Estimates, from a fitted model

Columns: ML-estimated formation enthalpy [eV/atom]; ML-estimated shear modulus [GPa]; ML-estimated volume per atom [Å^3]
NdO3Tm | -3.85, 76, 14.4
SbIO | -0.93, 15.2, 25
CdNiAs2 | -0.21, 32.2, 18.4
GeAl4O7 | -3.08, 54, 12.3
VSF7 | -2.28, 7.3, 14.3
GeO | -1.41, 32.5, 15.0
Cl3O33Pr7Zr6 | -3.02, 45.2, 14.0
DyFO | -4.22, 72, 13.2
YAgF4 | -3.32, 29.2, 13.9
YAs2 | -1.05, 44.6, 22
NiWS4 | -0.56, 34.3, 17.5
MnGeO4 | -1.85, 97, 10.0
MoAl2 | -0.29, 94, 15.0
AsClO (P21/c) | -1.09, 9.8, 22
GdCo0.92Mn0.08O2.968 | -2.61, 86, 10.7
Tl2Se3 | -0.23, 9.1, 28